Machine-learning estimates, not calculations

Q: What does estimated HSE06 give for a defect pair of a substitutional vanadium impurity and interstitial F in C (carbon) [Fd-3m]?
A: The binding energy Eb for vanadium_C (q = -1) + Fᵢ (q = -1) -> (vanadium_C–Fᵢ) (q = -2) (positive = bound) is 0.13 eV.

Q: What does estimated HSE06 give for a complex of molybdenum on the zinc site and a chromium interstitial in zinc-blende ZnTe?
A: The binding energy (positive if they attract) (Mo_Zn(+1) + Cr_i(+1) → Mo_Zn–Cr_i(+2)) is 0.07 eV.

Q: What does estimated HSE06 give for Ti in place of one In atom beside Se substituting for P in zinc-blende InP?
A: The binding energy (positive if they attract) (Se_P(+1) + Ti_In(+1) → Se_P–Ti_In(+2)) is -0.45 eV.

Task: estimate the ML-HSE06 result for the nearest-neighbour pair of one F atom in place of a host O atom and the Ti_La substitutional defect in rhombohedral LaAlO3 [R-3c].
Answer: association energy for F_O(+1) + Ti_La(-1) → F_O–Ti_La(0) 0.39 eV

Q: What does surrogate HSE06 give for a P_Si substitution paired with selenium at an oxygen site in α-quartz SiO2?
A: The binding energy for P_Si(+1) + Se_O(+1) → P_Si–Se_O(+2) is -1.09 eV.

Q: What does ML-estimated HSE06 give for a single O atom replacing S adjacent to As substituting for Mo in bulk 2H-MoS2?
A: The binding energy at E_F = mid-gap is 0.22 eV.

Task: estimate the ML-estimated HSE06 result for the Te_O-Ti_Hf complex in monoclinic HfO2 [P21/c].
Answer: binding energy (positive if they attract) (Te_O(0) + Ti_Hf(0) → Te_O–Ti_Hf(0)) 1.09 eV

Task: estimate the surrogate HSE06 result for beryllium in place of one aluminum atom next to a lanthanum atom occupying an aluminum site in α-Al2O3 [R-3c].
Answer: binding energy for Be_Al(+1) + La_Al(0) → Be_Al–La_Al(+1) 1.33 eV